These calculated values have been blurred a little, so none is exact

{"compound": "anatase TiO2", "system": "vacant Ti site next to a H interstitial", "method": "approximate HSE06", "remark": "the host may rearrange around v_Ti–H_i(+1)", "ε(+1/-3) − E_V [eV]": 2.03}
{"compound": "ferroelectric orthorhombic HfO2", "system": "Sr on Hf's site next to Ta on Hf's site", "method": "approximate HSE06", "remark": "the host may rearrange around Sr_Hf–Ta_Hf(+1)", "+1/-1 level relative to the VBM [eV]": 0.91}
{"compound": "cubic In2O3", "system": "N at a site normally held by O in the first coordination shell of the Al_In substitutional defect", "method": "approximate HSE06", "remark": "the host may rearrange around Al_In–N_O(+4); the host may rearrange around Al_In–N_O(+3)", "+4/+3 charge-state transition energy above the VBM [eV]": 1.02}
{"compound": "alpha-quartz SiO2", "space_group": "P3221", "system": "nearest-neighbour pair of substitutional F on the O site and the Si monovacancy", "method": "approximate HSE06", "location of ε(0/-1) above the valence band edge [eV]": 4.13}
{"compound": "rutile SnO2", "system": "substitutional Ga on the Sn site next to Nb at a site normally held by Sn", "method": "approximate HSE06", "+1/0 level relative to the VBM [eV]": 0.37}
{"compound": "3C-SiC", "system": "B at a C site beside an Al_Si substitution", "method": "approximate HSE06", "energy of the 0/-1 transition above the valence band top [eV]": 0.74}
{"compound": "zinc-blende SiGe", "system": "vacancy of Si next to interstitial H, an ordered alloy", "method": "approximate HSE06", "E(+1/0) − E_VBM [eV]": 0.25}
{"compound": "β-Si3N4", "system": "substitutional O on the N site as a nearest neighbour of one O atom in place of a host N atom", "method": "approximate HSE06", "remark": "the host may rearrange around O_N–O_N(-2); some electrons of O_N–O_N(-3) may be the host's own", "thermodynamic charge transition level (-2/-3) from the valence band [eV]": 4.92}
{"compound": "α-Al2O3", "system": "Ca-on-Al substitution next to Zn on the Al sublattice", "method": "approximate HSE06", "-1/-2 thermodynamic level (from VBM) [eV]": 2.21}
{"compound": "zinc-blende GaAs", "system": "one Mg atom in place of a host Ga atom with substitutional O on the As site as its nearest neighbour", "method": "approximate HSE06", "-1/-2 ionization level above the VBM [eV]": 1.79}
{"compound": "beta-Ga2O3", "space_group": "C2/m", "system": "nearest-neighbor pair of lithium at a gallium site and lithium substituting for gallium", "method": "approximate HSE06", "-1/-3 level, VBM-referenced [eV]": 2.21}
{"compound": "diamond cubic Si", "system": "gold on the silicon site paired with selenium replacing a silicon atom", "method": "approximate HSE06", "thermodynamic +2/+1 level above the valence band [eV]": -0.43}
{"compound": "2H-AlN", "system": "Sc replacing an Al atom beside Hf replacing an Al atom", "method": "approximate HSE06", "ε(0/-1) above the valence band maximum [eV]": 4.75}
{"compound": "diamond (C)", "system": "complex of O at a site normally held by C and the Ge_C substitutional defect at nearest-neighbour separation", "method": "approximate HSE06", "(+2/+1) level measured from the valence band maximum [eV]": 0.18}
{"compound": "HfZrO4", "space_group": "Pc", "system": "empty O lattice site with a vacancy left by a missing O atom as its nearest neighbour, an ordered alloy", "method": "approximate HSE06", "+2/+1 level, VBM-referenced [eV]": 3.81}
{"compound": "monoclinic ZrO2", "system": "Nb substituting for Zr beside Ge substituting for Zr", "method": "approximate HSE06", "(+2/+1) level measured from the valence band maximum [eV]": 0.31}
{"compound": "diamond-cubic Ge", "space_group": "Fd-3m", "system": "S on Ge's site", "method": "approximate HSE06", "transition level for +2/+1 relative to the VBM [eV]": 0.08}
{"compound": "wurtzite GaN", "system": "extra, interstitial N atom beside substitutional B on the Ga sublattice", "method": "approximate HSE06", "transition level for +1/0 relative to the VBM [eV]": 0.96}
{"compound": "rhombohedral LaAlO3", "space_group": "R-3c", "system": "N at an O site next to a missing Al atom", "method": "approximate HSE06", "-3/-4 level relative to the VBM [eV]": 3.18}
{"compound": "zircon-type HfSiO4", "system": "interstitial H atom and the O monovacancy on neighbouring sites", "method": "approximate HSE06", "remark": "the atom fills the vacancy", "+1/-1 level, VBM-referenced [eV]": 5.23}
{"compound": "zinc-blende ZnS", "system": "vacancy on the S site", "method": "approximate HSE06", "transition level above valence band (+2/0) [eV]": 1.39}